Au2CdSiSeS3 [Cm] by ML-r²SCAN+rVV10 => modulus of rigidity (G) 14.1 GPa